Surrogate-model predictions for materials that may not exist (not calculations).

* Ca5Ge2N6 (C2/m): ML-r2SCAN meta-GGA bulk modulus 92 GPa
* Np4AlTe4Br3 (P-3m1): ML-r2SCAN+rVV10 predicted band gap 0.2 eV
* Mo9Os5W6Se40 (P-1), neutral vacancy on the Mo sublattice, Mo-rich growth conditions: ML-r2SCAN+rVV10 formation energy 4.6 eV
* Gd3AlO6 (Cmc21): ML-r2SCAN+rVV10 shear modulus 68 GPa
* Na3Cr3MnO8 (R-3m): ML-r2SCAN+U formation energy -2.2 eV per atom
* Sr3Ir3Be2 (P-62m): ML-r2SCAN meta-GGA predicted band gap 0.0 eV
* amorphous Al68In18Mg14 oxide: ML-r2SCAN+rVV10 (remark: a learned potential made the glass) density 3.9 g/cm³
* non-crystalline Te37Se32Zr31: ML-r2SCAN+rVV10 (remark: a learned potential made the glass) density 5.3 g/cm³